Estimates, from a fitted model

Columns: ML-estimated highest zone-centre phonon frequency [THz]; ML-estimated melting point [kelvins]; ML-estimated isotropic shear modulus [GPa]
KAgH3: 49.8 610 13
LaCo₃(BO₃)₄: 39.8 1500 62
SmGa₃(FeO₃)₄: 21.7 1600 80
CaIr₀.₁Pt₀.₉O₃: 19.8 1700 69
BaVCO₄: 42.9 1400 34
Ba₂B: 10.7 1000 6.5